Rough figures, taken from calculations and perturbed at random

| crystal | space group | case | method | remark | result |
|---|---|---|---|---|---|
| theta-Al₂O₃ | - | magnesium incorporated on the aluminum sublattice neighboring gallium incorporated on the aluminum sublattice | approximate HSE06 hybrid DFT | - | E_bind (n-type limit, EF = Ec, energy cost of separating the pair) -0.05 eV |
| monoclinic HfO₂ | - | copper at an interstitial site neighboring scandium incorporated on the hafnium sublattice | approximate HSE06 hybrid DFT | - | (2+/+) defect level above the top of the valence band 0.94 eV |
| 4H-SiC | P63mc | interstitial N next to interstitial O | approximate HSE06 hybrid DFT | N_i–O_i can rearrange into a lower defect; N_i can rearrange into a lower defect | E_bind (Nᵢ⁺ + Oᵢ⁺ -> (Nᵢ-Oᵢ)²⁺, energy cost of separating the pair) 2.21 eV |
| zinc-blende AlAs | F-43m | Be on Al's site next to Be on Al's site | approximate HSE06 hybrid DFT | - | E_bind (neutral pair from neutral constituents, energy cost of separating the pair) 0.55 eV |
| monoclinic O₂Zr | - | scandium incorporated on the zirconium sublattice neighboring carbon incorporated on the oxygen sublattice | approximate HSE06 hybrid DFT | C_O(+6) may not be converged; the host may rearrange around Sc_Zr(+1) | E_bind (Fermi level at the host's own trapped hole's level, energy cost of separating the pair) 0.94 eV |
| HfO₄Zr | Pc | silicon incorporated on the hafnium sublattice neighboring silicon incorporated on the hafnium sublattice, an ordered alloy | approximate HSE06 hybrid DFT | - | E_bind (Si_Hf⁰ + Si_Hf⁺ -> (Si_Hf-Si_Hf)⁺, energy cost of separating the pair) 1.15 eV |
| quartz (O₂Si) | P3₂21 | sodium at an interstitial site neighboring carbon incorporated on the silicon sublattice | approximate HSE06 hybrid DFT | C_Si–Na_i can rearrange into a lower defect | E_bind (C_Si⁰ + Naᵢ⁰ -> (C_Si-Naᵢ)⁰, energy cost of separating the pair) 1.64 eV |
| wurtzite GaN | P6₃mc | vacancy on the nitrogen sublattice neighboring calcium incorporated on the gallium sublattice | approximate HSE06 hybrid DFT | - | E_bind (Ca_Ga⁻ + V_N⁺ -> (Ca_Ga-V_N)⁰, energy cost of separating the pair) 1.12 eV |
| InGaZnO4 | P2/m | Al on Ga's site next to Si on Ga's site, an ordered alloy | approximate HSE06 hybrid DFT | - | E_bind (Al_Ga⁰ + Si_Ga⁺ -> (Al_Ga-Si_Ga)⁺, energy cost of separating the pair) 0.17 eV |
| zinc-blende TeZn | F4̄3m | tin hopping between interstitial positions, q = 0 | approximate HSE06 hybrid DFT | - | migration barrier in all three dimensions 0.36 eV |
| molybdenite (MoS₂) | P6₃/mmc | vacancy on the molybdenum sublattice neighboring selenium incorporated on the sulfur sublattice | approximate HSE06 hybrid DFT | - | E_bind (Se_S⁰ + V_Mo²⁻ -> (Se_S-V_Mo)²⁻, energy cost of separating the pair) -0.02 eV |
| diamond-cubic C | Fd3̄m | gold hopping between interstitial positions, q = -1 | approximate HSE06 hybrid DFT | - | migration barrier in all three dimensions 7.94 eV |